| crystal | symmetry | system | theory | remark | result |
|---|---|---|---|---|---|
| Nb$_2$Se(001)/Na$_2$O(110) stack | - | - | ML-r2SCAN+rVV10 with HSE06 band edges | this method failed a lab check | electron injection barrier 0.50 eV |
| Pnma HfSi(001) on R-3m PtTe(0001) | - | - | ML-r2SCAN+rVV10 | this method failed a lab check | work of separation W$_{sep}$ 1.30 J/m^2 |
| solid solution of yttrium in copper at a temperature of 400 K | - | - | ML-r²SCAN | - | grain boundary segregation free energy -1.47 eV |
| titanium ruthenium boride (Ti$_8$RuB$_2$) | Immm | - | ML-r²SCAN | - | plasma frequency ω$_p$ 2.19 eV |
| ZrIr$_3$(111)/SrHfO$_3$(001) stack | - | - | ML-r2SCAN+rVV10 with HSE06 band edges | this method failed a lab check | electron injection barrier 2.04 eV |
| YNbIn$_3$NO$_6$ | Fmm2 | - | ML-HSE06 | - | predicted energy band gap 1.19 eV |
| La$_2$Ti$_7$Si$_8$Ir$_{14}$Pt | Cm | (11$\bar{1}$)-oriented surface | ML-r²SCAN | - | electron work function 3.91 eV |
| Rb12La3AmV8O32 | P-3m1 | - | ML-r2SCAN and HSE06 | - | static dielectric constant ε$_0$ 10.6 |